Machine-learning estimates, not calculations

PdGe (011)/RuAl (110) / estimated r2SCAN+rVV10 / interface separation energy 2.8 J/m^2
LaCu2 (0001)/PbSe (111) / estimated r2SCAN+rVV10 (remark: this method failed a lab check: work of separation) / interface separation energy 1.7 J/m^2
YZn (111)/Ni (111) / estimated r2SCAN+rVV10 / interface separation energy 3.6 J/m^2
La (111)/B-terminated TaB2 (0001) (aluminium diboride structure) interface / estimated r2SCAN+rVV10 (remark: this method has passed no lab check, and failed one on pairs that react) / work of interfacial separation per unit area 3.8 J/m^2
TaB (001)/Zr2InN (0001) / estimated r2SCAN+rVV10 / interface separation energy 4.2 J/m^2
Ta2B (101)/LaPt2 (110) / estimated r2SCAN+rVV10 / interface separation energy 4.5 J/m^2
YSi (001)/ScGe (111) / estimated r2SCAN+rVV10 / interface separation energy 1.6 J/m^2
P6/mmm TaB2(0001) on P-6m2 MoP(10-10) / estimated r2SCAN+rVV10 / interface separation energy 4.6 J/m^2
V2GaC (10-10)/cubic La (111) / estimated r2SCAN+rVV10 / interface separation energy 2.2 J/m^2
NbAs (103)/YB4 (100) / estimated r2SCAN+rVV10 / interface separation energy 2 J/m^2
Ti2AlN (0001)/ZrAl3 (101) / estimated r2SCAN+rVV10 / interface separation energy 3.7 J/m^2
WSi2 (101)/YCo5 (11-21) / estimated r2SCAN+rVV10 / interface separation energy 4.1 J/m^2
AuSn4 (010)/RuO2 (100) / estimated r2SCAN+rVV10 / interface separation energy 1.3 J/m^2
Ac (111)/MgO2H2 (0001) / estimated r2SCAN+rVV10 (remark: this method failed a lab check: work of separation) / interface separation energy 0.4 J/m^2
F-43m BN(110) on P42/nmc HfO2(001) / estimated r2SCAN+rVV10 / interface separation energy 1.5 J/m^2
SrMg (111)/Ba5Nb4O15 (0001) / estimated r2SCAN+rVV10 (remark: this method failed a lab check: work of separation) / interface separation energy 2.2 J/m^2
AlAsO4 (0001)/SrCl2 (111) / estimated r2SCAN+rVV10 / interface separation energy 1 J/m^2
RbTbS2 (10-14)/PbI2 (0001) / estimated r2SCAN+rVV10 / interface separation energy 0.2 J/m^2
Sb (0001)/cubic HfO2 (110) / estimated r2SCAN+rVV10 (remark: this method failed a lab check: work of separation) / interface separation energy 0.5 J/m^2
Pd3Te2 (021)/Rb2Se (111) / estimated r2SCAN+rVV10 (remark: this method failed a lab check: work of separation) / interface separation energy 0.6 J/m^2
LuS (100)/AlAs (100) / estimated r2SCAN+rVV10 (remark: this method failed a lab check: work of separation) / interface separation energy 1.1 J/m^2
HgIn (01-12)/TiSb2 (112) / estimated r2SCAN+rVV10 / interface separation energy 1.2 J/m^2
NiAl (110)/RbAlF4 (111) / estimated r2SCAN+rVV10 (remark: this method failed a lab check: work of separation) / interface separation energy 0.4 J/m^2
Ir3Ge7 (110)/LaZn (110) / estimated r2SCAN+rVV10 / interface separation energy 2.7 J/m^2